- Zn5Ag2Ni in I4/mmm, tetragonal: ML-DFT (r2SCAN) absorption cross section per unit volume of a small sphere in water from 700 to 1350 nm 4.14 μm²/μm³